These calculated values have been blurred a little, so none is exact

wurtzite GaN, Ge–As complex (Ge_Ga–As_N)
functional: approximate HSE06 hybrid DFT
binding energy (positive if they attract) (Fermi level at mid-gap): 0 eV

4H-SiC (space group P6₃mc), B–Al complex (B_C–Al_Si)
functional: approximate HSE06 hybrid DFT
transition level below conduction band (-1/-2): 1.21 eV

monoclinic HfO₂, diffusion of interstitial Ta, charge state +2, unpaired electrons: 1
functional: approximate r2SCAN meta-GGA
migration barrier (along [1 0 1]): 2.64 eV

wurtzite AlN (space group P6₃mc), Mg–Hf complex (Mg_Al–Hf_Al)
functional: approximate HSE06 hybrid DFT
binding energy (positive if they attract) (Hf_Al(0) + Mg_Al(-1) → Hf_Al–Mg_Al(-1)): 0.02 eV

beta-Ga₂O₃, N–Fe complex (N_O–Fe_Ga)
functional: approximate HSE06 hybrid DFT
remark: Fe_Ga–N_O(+2) has rearranged away from the named sites; the host may rearrange around Fe_Ga–N_O(+2)
transition level above valence band (+2/+1): 1.17 eV

diamond cubic Si (space group Fd-3m), vanadium interstitial
functional: approximate HSE06 hybrid DFT
transition level above valence band (+2/+1): 0.65 eV